Please note that all values here are machine-learned estimates of the indicated method's results, not actual calculations or measurements. Some random noise has been added.

For Au at a site normally held by N paired with a single Mn atom replacing N at nearest-neighbour distance in orthorhombic Si2N2O, we find the surrogate HSE06 complex binding energy (sum of the two neutral formation energies minus that of the neutral pair) to be 1.00 eV.
Q: What is the surrogate r2SCAN segregation energy (minimum dopant energy over interface sites minus its energy within the semiconductor) for Al on a host lattice site placed at the ZrSi2-on-SiGe(001) interface (remark: an idealized interface)? A: about -0.69 eV.
Going by surrogate r2SCAN, the segregation energy for one Te atom in place of a host Si atom at the interface of HfN on SiGe(110) (remark: an idealized interface) should be -2.6 eV.
We report the surrogate HSE06 neutral-pair binding energy (positive when the pair is more stable than its separate neutral parts) for an extra Sc atom between lattice sites and substitutional vanadium on the W site side by side in bulk 2H-WSe2 as 1.4 eV.
With exchange and correlation described by surrogate r2SCAN, the segregation energy (negative when the best interface site is more stable than a site inside the semiconductor) for an extra Au atom between lattice sites at the interface that SiGe(001) forms with LaSi2 (remark: an idealized interface) is -3.06 eV.
Method: surrogate r2SCAN; property: solute segregation energy (energy with the dopant at its preferred interface site less that with it in the semiconductor); structure: W at an interstitial site located at the SiGe(001)/HfSi2 (C49) boundary (remark: an idealized interface); value: -3.3 eV.
The short answer is that the surrogate r2SCAN+rVV10 separation energy per unit area (after relaxation, impurity kept on the side that minimizes the energy) for the Au(001)/NaCl(001) (rock salt structure) stack with 6.5 atoms/nm² of H between the layers (remark: this method failed a lab check: a work of adhesion's change between two substrates) is 0.4 J/m2.
For the binding energy (energy released when two neutral defects form a neutral pair) for Nb substituting for Si with Br at a site normally held by C as its nearest neighbour in 3C-SiC, the surrogate HSE06 value is about 0.6 eV.
With surrogate HSE06, the pair binding energy for the Bi-on-Ge substitution directly beside the C-on-Ge substitution in SiGe (F-43m) (remark: all defects neutral) is 0.7 eV.
With the surrogate r2SCAN functional, the work of separation (relaxed separated slabs minus the joined interface, per unit area, with the impurity on its preferred side) for the Au(001)-on-In2O3(110) (bixbyite structure) interface carrying Si at a coverage of 0.44 ML (remark: not checked against measurements) works out to 1.08 J/m2.
